| compound | symmetry | case | theory | remark | result |
|---|---|---|---|---|---|
| Gd2Lu5BO12 | No. 7 | - | ML-r2SCAN | without LO-TO splitting | top optical phonon 937 cm-1 |
| palmierite-type tribarium phosphate | - | - | ML-r2SCAN | - | mean linear thermal expansion at 300 K 15 ppm/K |
| SrLi14Ga5Cu | No. 164 | - | ML-r2SCAN | - | energy of formation -0.2 eV/atom |
| amorphous P11S75Se14 | - | - | ML-r2SCAN | a learned potential made the glass | static dielectric constant 5.5 |
| Sb3Be gate electrode on a-HfO2, interfacial oxygen 2 nm⁻² | - | - | ML-r2SCAN | a learned potential made the glass | unrelaxed work of separation 2.4 J/m² |
| Sr2CuCrO3S | P4/nmm | at 300 K | ML-r2SCAN | - | isotopically pure lattice thermal conductivity 2.5 W/(m K) |
| Mg(10-10)/α-In2Se3 monolayer (tetrahedral In down) | - | - | ML-r²SCAN+rVV10 | - | unrelaxed work of separation 1.1 J/m² |
| Zr8InS14 | F-43m | - | ML-r²SCAN+rVV10 | - | bulk modulus 67 GPa |
| PdInF5 | No. 194 | - | ML-r2SCAN | - | mean electron mass 8 m_e |
| LaHAt2 | P63/mmc | at 300 K | ML-r2SCAN | - | isotopically pure lattice thermal conductivity 4 W/(m K) |
| In31HfN16S32 | No. 8 | (001) face | ML-r²SCAN+rVV10 | - | surface energy 0.5 J/m2 |
| AlCu12Pt2Au3 | No. 47 | - | ML-r2SCAN | - | energy of formation -0.1 eV/atom |